Q: What does ML-r2SCAN give for tetragonal Mn2FeNiCd [I4/mmm]?
A: The plasma frequency is 4.09 eV.

Task: estimate the ML-r2SCAN+rVV10 with HSE06 band edges result for Pa-3 RuSe2(100) on Pnnm OsP2(101).
Answer: VBM of the film relative to the substrate -0.79 eV

Task: estimate the ML-r2SCAN+rVV10 result for glassy germanium-phosphorus-sulfur (23 at.% Ge, 5 at.% P and 72 at.% S) (remark: a learned potential made the glass).
Answer: density (d) 2.46 g/cc

Task: estimate the ML-r2SCAN result for the (20-1) surface of Sr2CaB2S6 [C2/c].
Answer: ionisation energy 5.54 eV

Task: estimate the ML-r2SCAN result for tetragonal AuPN2 [I-42d].
Answer: estimated energy band gap 0.92 eV

Task: estimate the ML-r2SCAN+rVV10 with HSE06 band edges result for the CuBSe2 (101)/SrCaGe (100) heterojunction.
Answer: VBM of the film relative to the substrate -0.92 eV

Q: What does ML-r2SCAN give for Sr2PtAg3 [R3m]?
A: The shear elastic modulus is 22.2 GPa.

Task: estimate the ML-r2SCAN result for the (211) surface of YScRuPd [F-43m].
Answer: work function Φ 3.22 eV

Q: What does ML-r2SCAN+rVV10 give for amorphous Si48Nb29B23 oxide (remark: a learned potential made the glass)?
A: The formation energy per atom is -2.82 eV per atom.

Q: What does ML-r2SCAN give for a neutral vacant P site in tetragonal NaGa3P2Se2 [P-4m2] (P-rich)?
A: The defect formation enthalpy ΔH_f is 3.77 eV.

Q: What does ML-HSE06 give for monoclinic Ba7PbGa32O56 [C2]?
A: The estimated energy band gap is 4.04 eV.

Q: What does ML-r2SCAN give for the (010) face of orthorhombic YGa3O6 [Pbca] (from the bulk band edges)?
A: The ionisation energy is 7.79 eV.

Task: estimate the ML-r2SCAN+rVV10 with HSE06 band edges result for a film of Cd (0001) on rutile-structured ZnF2 (110).
Answer: Schottky barrier to the conduction band 0.64 eV

Task: estimate the ML-r2SCAN+rVV10 result for the (010) face of orthorhombic NdZnSb2 [Pbcm].
Answer: work function Φ 4.31 eV

Task: estimate the ML-r2SCAN result for tetragonal La2RuB3Ge4 [P-4m2].
Answer: shear elastic modulus 73 GPa

Task: estimate the ML model of the study of adsorption in HSE06 (starting from r2SCAN's structures) result for the (110) face of cubic La12Ni6Hg [Im-3].
Answer: ΔE_H* (HSE06) -0.92 eV